NaCuMnS₂ (sodium copper manganese sulfide) (No. 156) was studied in ML-r2SCAN+rVV10, where its electron density of states mass equals 1.69 m_e.

Mg₂Al₂Sn₃ intermetallic (No. 65) was studied in ML-DFT-r2SCAN, where its cohesive energy with spin-orbit coupling equals 2.72 eV/atom.

Within ML-DFT-r2SCAN, Ag2CdGeSe2S2 (C2) is found to have a predicted gap slope with log volume of -2.40 eV.

Y4P3 (I-43d) was studied in ML-DFT-r2SCAN, where its volume equals 22.3 Å³/atom.

magnesium scandium sulfide (No. 62) was studied in ML-DFT-HSE06, where its predicted least direct gap equals 2.79 eV.

Within ML-DFT-r2SCAN, Sr₂LaIn₉ intermetallic (No. 166) is found to have a wavelength (dip in reflectance) of 469 nm.

Within ML-DFT-HSE06, Ga2MoP4O16 (P21/c) is found to have a predicted least direct gap of 3.70 eV.

Cd(0001) on SrF2(111) (fluorite structure) was studied in ML-r2SCAN+rVV10 (remark: this method failed a lab check), where its work of adhesion (at most twice the metal's surface energy) equals 0.333 J/m².

Sr₂NiAs₂ (strontium nickel arsenide) (No. 12) was studied in ML-DFT-r2SCAN, where its elastic constant (C12) equals 33 GPa.

Within ML-r2SCAN+rVV10, NaLaSe₂ (sodium lanthanum selenide) (No. 166) (at a temperature of 300 K) is found to have a frequency below which heat is carried (90%) of 118 cm-1.

Ca₂LaF₇ (calcium lanthanum fluoride) (No. 14) was studied in ML-r2SCAN+SOC, where its valence spin splitting equals 0.00 meV.

Within ML-DFT-r2SCAN, MnCoAs₂ (manganese cobalt arsenide) (No. 26) is found to have a magnetisation of 0.311 T.